Surrogate-model predictions for real and hypothetical materials (not simulated directly).

Crystal; Symmetry; System; Functional; Remark; Result
BaNiPb3; I4mm; -; ML-r²SCAN; -; plasma frequency 3.76 eV
a-TiO2-Nb2O5-BaO (molar ratio 52.9:17.6:29.4); -; -; ML-r2SCAN with HSE06's shift; "a learned potential made the glass; this method failed a lab check"; predicted Tauc gap 4.33 eV
β-Ga2O3/β-In0.5Ga1.5O3 on β-Ga2O3(−201); -; -; an ML model of a dielectric-dependent hybrid+SOC; this method failed a lab check; electron barrier from the first layer into the second -0.17 eV
(111)-oriented Co10SnB3 surface; Fm-3m; -; ML-r²SCAN; -; work function 4.57 eV
fcc Au; -; dilute-limit Ru incorporation; ML-r²SCAN; -; heat of solution from its element 1.41 eV
YPtZnGe2; I-4m2; -; ML-r²SCAN; -; shear modulus 45.5 GPa
As; Im-3m; dilute Mn solute; ML-r²SCAN; -; heat of solution from its element -0.73 eV
MoO2(−101) (tugarinovite structure) covered by Pt(001); -; -; ML-r2SCAN+rVV10; this method failed a lab check; work of separation 1.57 J/m²
Ba3GeO; Pnma; -; ML-r²SCAN; -; mean lattice thermal conductivity with one isotope of each element at 300 K by the Boltzmann equation in r2SCAN 1.10 W/(m K)
interface of In0.1875Al0.8125Sb with Al0.5625Ga0.4375As0.8125P0.1875, (001) orientation, at the in-plane lattice constant of Al0.0625Ga0.9375As0.625Sb0.375; -; -; ML-HSE06+SOC; this method failed a lab check; electron barrier from the first layer into the second -0.06 eV
BaBe2Ni2P2Ir; Amm2; -; ML-PBEsol; -; shear modulus 54 GPa
interface of AlP with In0.8125Al0.0625Ga0.125P, (001) orientation, at the in-plane lattice constant of GaAs; -; -; ML-HSE06+SOC; this method failed a lab check; hole barrier from the first layer into the second -0.48 eV
MoW9S2O24; R3m; -; ML-r²SCAN; -; mean linear thermal expansion at 300 K 2.8 ppm/K
Eu2Ir2O7; I4/m; -; ML-HSE06; -; predicted band gap 0.04 eV
GeSe; Cc; -; ML-r²SCAN; -; electronic permittivity by r2SCAN 12.0
SrCoF6; R-3; -; ML-r2SCAN+U; -; shear modulus 16.2 GPa